compound, space group, method, absorption of a small sphere in water (400 to 700 nm) [μm²/μm³]
Ga8In3Er3, Immm, ML-r²SCAN, 10